Mo (I-43m), dilute Si solute
functional: ML-DFT (r2SCAN)
heat of solution from its element: -0.7 eV